Machine-learning estimates for known or invented materials (not first-principles results):

ML-r2SCAN+rVV10 gives a Pnma Sr₃SiO (010)/Fm3̄m SrO (100) stack a shortest distance across the interface of 2.40 Å.
ML-r2SCAN+rVV10 gives Pm-3m TiRe(110) on P63/mmc MoTe2(0001), fit 2 a shortest distance across the interface of 2.65 Å.
ML-r2SCAN+rVV10 predicts that Pm-3m Fe4N(100) on P4/nmm LaSF(001) has a shortest distance across the interface of 2.33 Å.
ML-r2SCAN+rVV10 gives a P4₂/mbc PdSe (110)/Pnma CaSc₂O₄ (001) stack a shortest distance across the interface of 2.08 Å.
ML-r2SCAN+rVV10 gives a P6/mmm AlB₂ (0001)/Fd3̄m Bi₂Sn₂O₇ (110) stack a shortest distance across the interface of 1.63 Å.
ML-r2SCAN+rVV10 predicts that a P6/mmm BaAg₅ (101̄0)/I4/mmm WSi₂ (101) stack has a shortest distance across the interface of 2.45 Å.
ML-r2SCAN+rVV10 predicts that a F4̄3m GaSb (110)/P6₃/mmc GaS (0001) stack, coincidence cell 2 has a shortest distance across the interface of 3.66 Å.
ML-r2SCAN+rVV10 predicts that a Pm3̄m TiRu (110)/Pnma YScO₃ (001) stack has a shortest distance across the interface of 1.99 Å.
ML-r2SCAN+rVV10 predicts that a Fm3̄m CaTe (100)/R3̄ BaSnF₆ (101̄0) stack has a shortest distance across the interface of 2.23 Å.
ML-r2SCAN+rVV10 predicts that a P3̄m1 Sb₂Te (0001)/I4̄2d CuGaS₂ (101) stack has a shortest distance across the interface of 2.54 Å.
ML-r2SCAN+rVV10 gives a Fm3̄m Au (100)/Fm3̄m CsH (100) stack a shortest distance across the interface of 1.78 Å.
ML-r2SCAN+rVV10 predicts that a P3̄m1 CaCd₂P₂ (101̄1)/R3̄m SrCN₂ (011̄2) stack has a shortest distance across the interface of 2.38 Å.
ML-r2SCAN+rVV10 gives a Cmc2₁ Ca₃Ti₂O₇ (100)/4H SiC (112̄0) stack a shortest distance across the interface of 1.73 Å.
ML-r2SCAN+rVV10 predicts that a R3̄m KSmS₂ (101̄4)/R3̄m RbNdO₂ (0001) stack has a shortest distance across the interface of 3.50 Å.
ML-r2SCAN+rVV10 gives a R3̄m Th₃N₄ (0001)/Fm3̄m Au (100) stack, coincidence cell 2 a shortest distance across the interface of 2.29 Å.
ML-r2SCAN+rVV10 predicts that a P4₂/mnm TaO₂ (110)/P4mm BaTiO₃ (100) stack has a shortest distance across the interface of 1.89 Å.
ML-r2SCAN+rVV10 predicts that Pnma YF3(010) on R3m InSe(0001), fit 2 has a shortest distance across the interface of 3.03 Å.
ML-r2SCAN+rVV10 predicts that I4/mcm Ta5Si3(110) on P63/mmc BaAgP(0001) has a shortest distance across the interface of 2.50 Å.
ML-r2SCAN+rVV10 predicts that a P6₃/mmc Pt₂B (0001)/Fm3̄m LiBr (100) stack has a shortest distance across the interface of 2.77 Å.
ML-r2SCAN+rVV10 predicts that a Fd3̄m Si (110)/P6₃mc CdS (112̄0) stack has a shortest distance across the interface of 2.18 Å.
ML-r2SCAN+rVV10 gives a P3̄m1 SrMg₂As₂ (0001)/P6₃mc AlN (112̄0) stack a shortest distance across the interface of 2.06 Å.
ML-r2SCAN+rVV10 gives Pnma MoO3(100) on C2/c CaAl4O7(110) a shortest distance across the interface of 1.98 Å.
ML-r2SCAN+rVV10 predicts that I-42m Cu2ZnGeSe4(001) on Fdd2 Ag2O3(010) has a shortest distance across the interface of 1.77 Å.
ML-r2SCAN+rVV10 gives P63/mmc Hf2S(10-12) on Fd-3m C(110), fit 2 a shortest distance across the interface of 2.13 Å.
ML-r2SCAN+rVV10 gives a Fm3̄m NdSe (100)/C2/c Li₃TaO₄ (001) stack a shortest distance across the interface of 2.41 Å.
ML-r2SCAN+rVV10 predicts that a Fm3̄m Pd (111)/P312 SrGeTeO₆ (0001) stack has a shortest distance across the interface of 2.88 Å.
ML-r2SCAN+rVV10 predicts that a Pm3̄m PbTiO₃ (100)/P3̄m1 SrMg₂As₂ (0001) stack has a shortest distance across the interface of 2.04 Å.
ML-r2SCAN+rVV10 gives a C2/m Ni₃Sn₄ (001)/Fd3̄m Ge (100) stack a shortest distance across the interface of 2.33 Å.
ML-r2SCAN+rVV10 predicts that a Pm3̄m LaZn (100)/I4/m XeIF₇ (001) stack has a shortest distance across the interface of 2.19 Å.
ML-r2SCAN+rVV10 gives an I4/mcm W₂B (101)/Pnma Ir₃Si₄ (100) stack a shortest distance across the interface of 2.11 Å.
ML-r2SCAN+rVV10 gives P-3m1 CaZn2As2(10-11) on P42/mnm MgF2(101) a shortest distance across the interface of 2.18 Å.
ML-r2SCAN+rVV10 gives P63/mmc PdTe(10-10) on Pnnm PtGe2(110) a shortest distance across the interface of 2.53 Å.